Learned estimates of DFT results for possibly hypothetical materials (not calculations).

Formula & Space group & Method & Compression modulus [GPa] \\
\hline
SrAg2SnSe2S2 & C2 & ML-r2SCAN+rVV10 & 42 \\
Ca4Mg6Sn10As15N5 & No. 160 & ML-r²SCAN & 62 \\
Zn7Sn4As8N2 & No. 65 & ML-r²SCAN & 71 \\
HfPd5Pt6 & No. 10 & ML-r²SCAN & 223 \\